# Machine-learning estimates for possibly hypothetical materials

Q: What does ML-r2SCAN+rVV10 give for the barium tantalum sulfide Ba2Ta2S7 [C2/m]?
A: The electron effective mass m* is 1.53 m₀.

Q: What does ML-r2SCAN with HSE06 band edges give for interstitial Mo (Mo_i) in indium molybdenum sulfide In2MoS6 [P42/mnm] (growth conditions most conducive to defect formation) (remark: further charges may be stable)?
A: The E_form (E_F at midgap) is -0.34 eV.

Q: What does ML-PBEsol give for the iron oxide Fe4O [Cmce]?
A: The predicted energy band gap is 0.00 eV.

Q: What does ML-r²SCAN give for Fe and Ti on each other's sites in Fe2Ti4O11 [C2/m] (charge: 0)?
A: The antisite pair formation energy (nearby sites) is 0.43 eV.

Task: estimate the ML-r2SCAN+rVV10 result for nitrogen pentoxide [P21/c] (T = 300 K).
Answer: isotopically pure κ_ph 1.40 W/mK

Q: What does ML-r2SCAN+rVV10 give for amorphous Se22Ge31Te47 (remark: a learned potential made the glass)?
A: The Young's modulus E is 20.2 GPa.

Task: estimate the ML-DD-RSH-CAM result for a Si-on-Be antisite defect (Si_Be) in BeMgSi2P4 [I-4] (remark: further charges may be stable).
Answer: (+/0) thermodynamic transition level above the valence band edge 1.82 eV

Q: What does ML-r²SCAN give for the Pd-Pt compound Pd3Pt2 [P-1]?
A: The plasma energy is 5.41 eV.

Task: estimate the ML-r2SCAN+rVV10 result for the K3Rb3Te2Se2S5(0001) surface [P-62m].
Answer: surface energy 0.31 J m⁻²

Task: estimate the ML-r2SCAN+D3 result for amorphous gallium-germanium-selenium-sulfur (10 at.% Ga, 12 at.% Ge, 38 at.% Se and 40 at.% S) (remark: a learned potential made the glass).
Answer: formation energy per atom -0.19 eV per atom

Q: What does ML-r2SCAN and r2SCAN+rVV10 give for MgZnTeSe [R3m]?
A: The high-frequency relative permittivity is 5.83.

Q: What does ML-r²SCAN give for the (10-11) surface of Mg-Ti-Ga compound MgTiGa [P-62m]?
A: The surface energy is 1.36 J m⁻².

Q: What does ML-HSE06 give for the francium calcium cadmium bromide Fr3Ca2CdBr9 [P-3m1]?
A: The predicted energy band gap is 4.44 eV.

Q: What does ML-r²SCAN give for BaCaY2Sc2O8 [P-3] (T = 300 K)?
A: The isotopically pure κ_ph is 3.8 W/mK.

Task: estimate the ML-r2SCAN+rVV10 result for the orthorhombic ZnSb (010)/cubic ZrOS (110) interface (remark: this method failed a lab check).
Answer: work of interfacial separation 0.72 J m⁻²

Task: estimate the ML-HSE06 result for F substituting for S (F_S) in AgCuHgGeS4 [I-4] (remark: further charges may be stable).
Answer: (+/0) thermodynamic transition level above the valence band edge 1.02 eV

Task: estimate the ML-r2SCAN+rVV10 result for ZrZn7Bi2SbIO18 [P-1].
Answer: effective mass (holes) 4.1 m₀

Q: What does ML-r²SCAN give for the Hf-Al-Tc compound HfAl2Tc [Immm]?
A: The bulk modulus B_0 is 155 GPa.

Task: estimate the ML-r²SCAN result for the protactinium sulfide Pa2S5 [C2/c].
Answer: static dielectric constant ε_0 40.4

Q: What does ML-r2SCAN with hybrid band edges give for amorphous La0.7Zr0.3ON0.43/GaN (remark: a learned potential made the glass; this method failed a lab check)?
A: The conduction-edge offset (La0.7Zr0.3O1N0.43 relative to GaN) is 1.00 eV.

Q: What does ML-r²SCAN give for Ca2ReIr4B2As [P4/mbm]?
A: The predicted energy band gap is 0.00 eV.

Q: What does ML-r2SCAN and r2SCAN+rVV10 give for AgIn3Se5 [Cm]?
A: The high-frequency relative permittivity is 7.98.

Task: estimate the ML-r²SCAN result for the Mg-Au-In compound Mg3Au6In [P21/m].
Answer: rigidity modulus 23.3 GPa

Q: What does an ML model of the study of a defect (r2SCAN, against HSE06's band edges) give for a Sb-on-Pr antisite in Pr3CrSbPdO11 [No. 20] (remark: further charges may be stable)?
A: The formation energy of the defect with the Fermi level at mid-gap, under growth conditions that favour it is 1.70 eV.